Estimated by a model fitted to DFT

At the ML-predicted r2SCAN+rVV10 level, a tetragonal Cu2CdGeTe4(001)/cubic PbS(110) stack shows a separation work of 0.66 J m⁻².

According to ML-predicted r2SCAN+rVV10, a cubic Rh(100)/rhombohedral LaCuO3(01-12) stack has a separation work of 3.97 J m⁻².

According to ML-predicted r2SCAN+rVV10, Fm-3m Cs2PtCl6(110) on Pnma ScAlO3(100) has a separation work of 0.45 J m⁻².

At the ML-predicted r2SCAN+rVV10 level, a tetragonal RuO2(100)/cubic MgAu(100) stack shows a separation work of 2.82 J m⁻².

At the ML-predicted r2SCAN+rVV10 level, a cubic Pd3Sn(111)/cubic LaRu2(111) stack shows a separation work of 2.81 J m⁻².

According to ML-predicted r2SCAN+rVV10, a tetragonal Ni3P(100)/cubic ZnTe(100) stack (remark: this method failed a lab check: work of separation) has a separation work of 1.4 J m⁻².

According to ML-predicted r2SCAN+rVV10, Pm-3m LuMg(111) on 4H SiC(10-10) (remark: this method failed a lab check: work of separation) has a separation work of 3.39 J m⁻².

At the ML-predicted r2SCAN+rVV10 level, a tetragonal WSi2(101)/tetragonal ZrSiSe(001) stack shows a separation work of 0.48 J m⁻².

According to ML-predicted r2SCAN+rVV10, a cubic Co2FeAl(110)/monoclinic BiO2(100) stack (remark: this method failed a lab check: work of separation) has a separation work of 0.76 J m⁻².

According to ML-predicted r2SCAN+rVV10, a tetragonal MnPt(101)/cubic KH(100) stack (remark: this method failed a lab check: work of separation) has a separation work of 0.87 J m⁻².

According to ML-predicted r2SCAN+rVV10, a tetragonal Zr2Ni(101)/tetragonal SrGa4(103) stack has a separation work of 2.67 J m⁻².

According to ML-predicted r2SCAN+rVV10, Cmcm Nb2B3(010) on P6/mmm AlB2(0001) has a separation work of 4.7 J m⁻².

According to ML-predicted r2SCAN+rVV10, a hexagonal Ti2GaN(0001)/tetragonal Gd2BiO2(103) stack has a separation work of 3.18 J m⁻².

According to ML-predicted r2SCAN+rVV10, a cubic Au(110)/cubic LiZnN(110) stack (remark: this method failed a lab check: work of separation) has a separation work of 1.71 J m⁻².

At the ML-predicted r2SCAN+rVV10 level, Cmcm HfSi2(010) on Pmmn RuB2(110) shows a separation work of 3.32 J m⁻².

According to ML-predicted r2SCAN+rVV10, an orthorhombic SrZnO2(100)/rhombohedral MgPSe3(0001) stack has a separation work of 0.31 J m⁻².